# Estimates from a network trained on simulations for real and hypothetical materials (not first-principles results)

| Formula | Symmetry | System | Theory | Remark | E_form (EF at midgap) [eV] |
|---|---|---|---|---|---|
| Ag2CdGeSe4 | I-42m | Al_Ge defect, growth conditions giving the lowest defect formation energy | ML-r2SCAN+rVV10 with HSE06 band edges | further charges may be stable | 0.42 |